Task: estimate the ML-r²SCAN with HSE06's shift result for amorphous silicon tungsten calcium oxynitride (Si0.56W0.31Ca0.13O1.278N0.601) (remark: a learned potential made the glass; this method failed a lab check).
Answer: estimated Tauc gap 3.7 eV

Q: What does ML-r²SCAN+rVV10 give for the (112) surface plane of triclinic NiIn2Te4 (space group P1)?
A: The surface energy γ is 0.4 J m-2.